According to ML-DFT-r2SCAN, SiMn2O6 (C2/c) has a band gap pressure coefficient of 33 meV/GPa.
At the ML-r²SCAN+rVV10 level, Mg3Sc13InAu12 (R3m) shows a volume-normalized absorption cross section of a small nanosphere in water (700–1350 nm) of 7.01 μm²/μm³.
According to ML-DFT-r2SCAN, Ni4SbW3O4 (Pc) has an RMS Fermi velocity of 2.60 ×10⁵ m/s.
According to ML-DFT-r2SCAN, YPtGaAl (Cmc21) has a reflectivity (650 nm) of 55.3 %.